Surrogate-model predictions for real and hypothetical materials (not simulated directly).

## rhodium dioxide in contact with InGaP$_{2}$ (001)
ML-r2SCAN with HSE06 band edges results
remark: this method failed a lab check
electron barrier: 1.1 eV

## nickel monoaluminide in contact with silicon (111), with Er segregated at the interface
ML-r2SCAN with HSE06 band edges results
remark: this method failed a lab check; 4f levels left out
electron barrier: 0.3 eV